Within ML-r²SCAN, the (211) surface of Zr3GeO8 [P-43m] is found to have a surface energy σ of 1.6 J/m^2.
The (01-12) surface plane of trigonal Ca12Y18ZnGe18 [P-3m1] was studied in ML-r²SCAN, where its surface energy σ equals 1.0 J/m^2.
The (01-18) surface plane of rhombohedral Sc5Zr3N8 [R-3m] was studied in ML-r²SCAN, where its surface energy σ equals 1.5 J/m^2.
Within ML-PBEsol, the (001) surface plane of triclinic Y3HfTaV3Cd24 [P1] is found to have a surface energy σ of 0.9 J/m^2.
Within ML-r²SCAN, the (110) surface plane of cubic V23C6 [Fm-3m] is found to have a surface energy σ of 2.9 J/m^2.
The (100) surface plane of cubic La6Fe23 [Fm-3m] was studied in ML-r²SCAN, where its surface energy σ equals 1.3 J/m^2.
Within ML-r2SCAN+rVV10, the (310) surface plane of orthorhombic Sr5P2O2 [Ima2] is found to have a surface energy σ of 0.8 J/m^2.
The (110) surface plane of tetragonal BaCu2Sb3 [I4/mmm] was studied in ML-r2SCAN+rVV10, where its surface energy σ equals 0.6 J/m^2.